Machine-learning estimates, not calculations

Within surrogate HSE06, the Hf_Al-Co_i complex in wurtzite AlN (remark: shallow levels aren't counted) is found to have a ε(+2/+1) referenced to the valence band edge of 3.57 eV. The Ta_Ga substitutional defect with substitutional Ta on the Ga site as its nearest neighbour in β-Ga2O3 (C2/m) was studied in surrogate HSE06 (remark: shallow levels aren't counted), where its ε(+3/+2) referenced to the valence band edge equals 2.73 eV. Within ML-estimated HSE06, the nearest-neighbour configuration of the Mn interstitial and one In atom in place of a host Y atom in cubic Y2O3 (Ia-3) (remark: shallow levels aren't counted) is found to have a transition level above valence band (+3/+2) of 1.7 eV. Within estimated HSE06, Al substituting for Si with the O_i defect as its nearest neighbour in β-Si3N4 (remark: shallow levels aren't counted) is found to have a transition level above valence band (0/-1) of 0.95 eV.